Estimates, from a fitted model

# ML-estimated static dielectric constant; ML-estimated thermal conductivity [W/(cm K)]; ML-estimated bulk modulus B [gigapascals]; ML-estimated average atomic volume [Å³]
Be0.2Mg0.8O | 9.8 0.17 165 8.9
BeAlSiSe4(SeH) | 7.4 0.026 31.6 22
MgHfTa$_{2}$O$_{8}$ | 22.0 0.027 186 11.5
ZrCoMoO$_{6}$ | 18.2 0.027 135 11.6
Zn$_{2}$MgTeO$_{6}$ | 11.9 0.042 158 10.7
CdAl10O16 | 9.8 0.070 207 9.6
SrHfSi₂O₇ [C2, no. 5] | 9.4 0.027 129 12.9
LaGa$_{3}$B$_{4}$O$_{12}$ | 12.4 0.041 165 9.9